Surrogate-model predictions for known or invented materials (not calculations):

Calculations on cubic LaPb3(111) on rhombohedral Al2O3(11-23) with ML-r2SCAN+rVV10 yield an interfacial dipole shift of 0.28 eV.

Calculations on cubic ZrMo2(111) on orthorhombic Ta3N5(001) with ML-r2SCAN+rVV10 yield an interfacial dipole shift of 0.64 eV.

Calculations on tetragonal W5Si3(100) on SiO2(101) [P43212], fit 2 with ML-r2SCAN+rVV10 yield an interfacial dipole shift of -2.03 eV.

With ML-r2SCAN+rVV10, we obtain for CrB-type NiB(010) on scheelite CaWO4(001) an interfacial dipole shift of 0.79 eV.

Calculations on P6/mmm TaB2(10-11) on R-3c InF3(11-20) with ML-r2SCAN+rVV10 yield an interfacial dipole shift of -1.76 eV.

Calculations on cubic ZrB12(110) on orthorhombic LaCrO3(001) with ML-r2SCAN+rVV10 yield an interfacial dipole shift of 1.63 eV.

With ML-r2SCAN+rVV10, we obtain for hexagonal Ti2AlC(0001) on 4H SiC(11-20) an interfacial dipole shift of 0.08 eV.

Calculations on F-43m SiGe(110) on Cmcm Ta3N5(110) with ML-r2SCAN+rVV10 yield an interfacial dipole shift of 0.79 eV.

With ML-r2SCAN+rVV10, we obtain for Fd-3m ZnCr2O4(111) on P63/m Si3N4(0001) an interfacial dipole shift of -1.25 eV.

With ML-r2SCAN+rVV10, we obtain for tetragonal ScVO4(100) on orthorhombic LaYO3(100) an interfacial dipole shift of 1.44 eV.

With ML-r2SCAN+rVV10, we obtain for tetragonal Si3Ge(112) [diamond structure (110)] on monoclinic BiO2(100) an interfacial dipole shift of 0.35 eV.

Calculations on P-62m CaAgAs(0001) on I-42m Cu2CdSnTe4(001) with ML-r2SCAN+rVV10 yield an interfacial dipole shift of -1.69 eV.

With ML-r2SCAN+rVV10, we obtain for trigonal BaMg2Bi2(0001) on orthorhombic PdF4(100) an interfacial dipole shift of -4.54 eV.

With ML-r2SCAN+rVV10, we obtain for trigonal MgO2H2(0001) on cubic YN(100) an interfacial dipole shift of -1.80 eV.

With ML-r2SCAN+rVV10, we obtain for rhombohedral Ge4As2Te7(0001) on cubic NaCl(100) an interfacial dipole shift of 0.11 eV.

Calculations on orthorhombic MgSiN2(010) on post-perovskite CaPtO3(011) with ML-r2SCAN+rVV10 yield an interfacial dipole shift of -0.42 eV.

With ML-r2SCAN+rVV10, we obtain for orthorhombic PtSi(011) on rhombohedral MgB9N(10-11), fit 2 an interfacial dipole shift of 0.43 eV.

Calculations on P63/mmc InSe(0001) on P4/nmm WO3(001) with ML-r2SCAN+rVV10 yield an interfacial dipole shift of -1.10 eV.

Calculations on Fm-3m CoSi2(111) on P-31m CaSb2O6(10-12) with ML-r2SCAN+rVV10 yield an interfacial dipole shift of 0.52 eV.

Calculations on Fm-3m Co(100) on P63mc GaN(10-10) with ML-r2SCAN+rVV10 yield an interfacial dipole shift of -0.21 eV.

Calculations on C2/c MgGeO3(110) on Fm-3m CaF2(111), fit 3 with ML-r2SCAN+rVV10 yield an interfacial dipole shift of 0.79 eV.

Calculations on SiO2(001) [I-42d] on monoclinic BiVO4(010) with ML-r2SCAN+rVV10 yield an interfacial dipole shift of 1.85 eV.

Calculations on I4/mmm Ca2ZnN2(001) on I4/mmm Ba2ZrO4(001) with ML-r2SCAN+rVV10 yield an interfacial dipole shift of 0.16 eV.

Calculations on Fm-3m Rb2O(110) on Pmna PdP2O6(010) with ML-r2SCAN+rVV10 yield an interfacial dipole shift of -4.54 eV.

With ML-r2SCAN+rVV10, we obtain for orthorhombic Pd3S(001) on orthorhombic Sc2Se3(001) an interfacial dipole shift of -0.03 eV.

With ML-r2SCAN+rVV10, we obtain for P-4m2 AlInP2(001) [zincblende (100)] on I4/mmm K2HgO2(001) an interfacial dipole shift of 3.24 eV.

With ML-r2SCAN+rVV10, we obtain for trigonal CaZn2P2(10-11) on cubic CdSe(100) an interfacial dipole shift of -0.57 eV.

With ML-r2SCAN+rVV10, we obtain for P42/mnm MoO2(100) on P4/nmm SnO(001) an interfacial dipole shift of 1.93 eV.

With ML-r2SCAN+rVV10, we obtain for hexagonal PbI2(0001) on orthorhombic InS(010) an interfacial dipole shift of -0.26 eV.

With ML-r2SCAN+rVV10, we obtain for Pn-3m SiC2N4(111) on I-4 Cu2ZnSnS4(100) an interfacial dipole shift of -0.52 eV.

Calculations on cubic Cs2SnCl6(100) on SiO2(100) [P43212] with ML-r2SCAN+rVV10 yield an interfacial dipole shift of -2.28 eV.

With ML-r2SCAN+rVV10, we obtain for Cmcm ScGe2(010) on Fddd Sc2S3(001) an interfacial dipole shift of -0.75 eV.